# Values estimated by a neural network for known or invented materials (not calculations)

trigonal magnesium chloride (0001)/As2MgO6 (110) (P4_2/mnm) junction, coincidence cell 2 by ML-r²SCAN+rVV10 with HSE06 band edges => valence offset (film less substrate) 0.56 eV
Pnnm InS(100) on F-43m InSb(111)A by ML-r²SCAN+rVV10 with HSE06 band edges => valence offset (film less substrate) -1.74 eV
tetragonal AgYTe2 (100)/rhombohedral zinc metagermanate (0001) junction by ML-r²SCAN+rVV10 with HSE06 band edges => valence offset (film less substrate) 1.54 eV
antiperovskite Sr3BiN (100)/orthorhombic Bi2GeO5 (100) junction by ML-r²SCAN+rVV10 with HSE06 band edges => valence offset (film less substrate) 2.97 eV
monoclinic beryllium diphosphide (11-1)/hexagonal beryllium oxide (10-10) junction by ML-r²SCAN+rVV10 with HSE06 band edges => valence offset (film less substrate) 4.07 eV
trigonal magnesium iodide (0001)/rhombohedral RbNdSe2 (10-14) junction by ML-r²SCAN+rVV10 with HSE06 band edges (remark: 4f levels left out) => valence offset (film less substrate) -1.88 eV
cubic Li2AgSb (110)/tetragonal InGaAs2 (100) [zincblende (110)] junction by ML-r²SCAN+rVV10 with HSE06 band edges => valence offset (film less substrate) 0.97 eV
monoclinic HZO (001) [ferroelectric hafnia (100)]/rhombohedral yttrium oxyfluoride (0001) junction by ML-r²SCAN+rVV10 with HSE06 band edges => valence offset (film less substrate) -0.22 eV
Fm-3m SrF2(110) on P-3m1 Nd2O2Se(0001) by ML-r²SCAN+rVV10 with HSE06 band edges (remark: 4f levels left out) => valence offset (film less substrate) -5.14 eV
I-42m Cu2ZnSiTe4(001) on P41212 SiO2(001) by ML-r²SCAN+rVV10 with HSE06 band edges => valence offset (film less substrate) 3.98 eV
hexagonal indium nitride (11-20)/rhombohedral alumina (0001) junction by ML-r²SCAN+rVV10 with HSE06 band edges => valence offset (film less substrate) 1.82 eV
gallium selenide (0001) (P6_3/mmc)/monoclinic arsenic triselenide (010) junction, coincidence cell 2 by ML-r²SCAN+rVV10 with HSE06 band edges => valence offset (film less substrate) 0.12 eV
delafossite cuprous chromite (11-20)/rhombohedral indium oxide (0001) junction by ML-r²SCAN+rVV10 with HSE06 band edges => valence offset (film less substrate) 2.02 eV
hexagonal Al5C3N (0001)/cubic barium stannate (110) junction by ML-r²SCAN+rVV10 with HSE06 band edges => valence offset (film less substrate) 2.57 eV
trigonal silica (10-10)/tetragonal zinc germanium arsenide (100) junction, coincidence cell 2 by ML-r²SCAN+rVV10 with HSE06 band edges => valence offset (film less substrate) -4.01 eV
hexagonal tungsten diselenide (0001)/tetragonal Ba2ZrO4 (001) junction by ML-r²SCAN+rVV10 with HSE06 band edges => valence offset (film less substrate) 0.24 eV
cubic iridium triphosphide (110)/orthorhombic GeAsSe (001) junction by ML-r²SCAN+rVV10 with HSE06 band edges => valence offset (film less substrate) 1.81 eV
monoclinic HZO (001) [ferroelectric hafnia (100)]/tetragonal digallium pentatelluride (100) junction by ML-r²SCAN+rVV10 with HSE06 band edges => valence offset (film less substrate) -2.54 eV
orthorhombic lanthanum gallate (110)/tetragonal copper gallium sulfide (101) junction by ML-r²SCAN+rVV10 with HSE06 band edges => valence offset (film less substrate) -2.56 eV
Pbcn AlTaO4(010) on F-43m GaP(110) by ML-r²SCAN+rVV10 with HSE06 band edges => valence offset (film less substrate) -2.80 eV
P-3m1 MgBr2(0001) on P-4m2 AlInP2(100) [zincblende (110)] by ML-r²SCAN+rVV10 with HSE06 band edges => valence offset (film less substrate) -2.28 eV
cubic barium selenide (100)/tetragonal Ba2HfS4 (001) junction by ML-r²SCAN+rVV10 with HSE06 band edges => valence offset (film less substrate) 0.12 eV
cubic barium zirconate (100)/α-CdP2 (010) junction by ML-r²SCAN+rVV10 with HSE06 band edges => valence offset (film less substrate) -2.25 eV
cubic calcium selenide (100)/zircon-type calcium chromate (101) junction by ML-r²SCAN+rVV10 with HSE06 band edges => valence offset (film less substrate) 3.11 eV
orthorhombic thallium fluoroberyllate (100)/perovskite potassium magnesium hydride (110) junction, coincidence cell 2 by ML-r²SCAN+rVV10 with HSE06 band edges => valence offset (film less substrate) -1.69 eV
R-3 CaSnO3(10-14) on I4/mmm BaO2(001) by ML-r²SCAN+rVV10 with HSE06 band edges => valence offset (film less substrate) -1.33 eV
trigonal CaMg2Sb2 (0001)/rhombohedral RbSmS2 (10-14) junction by ML-r²SCAN+rVV10 with HSE06 band edges (remark: 4f levels left out) => valence offset (film less substrate) 2.23 eV
Fm-3m CdF2(110) on P21/m ZrS3(001), fit 2 by ML-r²SCAN+rVV10 with HSE06 band edges => valence offset (film less substrate) -1.86 eV
cubic zinc sulfide (110)/rhombohedral nickel bromide (0001) junction by ML-r²SCAN+rVV10 with HSE06 band edges => valence offset (film less substrate) 0.49 eV
tetragonal Cu2ZnSiTe4 (001)/chalcopyrite silver aluminum telluride (110) junction by ML-r²SCAN+rVV10 with HSE06 band edges => valence offset (film less substrate) 0.82 eV
P-3m1 La2O3(0001) on P3121 Te(10-10) by ML-r²SCAN+rVV10 with HSE06 band edges => valence offset (film less substrate) -1.86 eV
cubic lithium bromide (100)/tetragonal zirconia (001) junction by ML-r²SCAN+rVV10 with HSE06 band edges => valence offset (film less substrate) 1.51 eV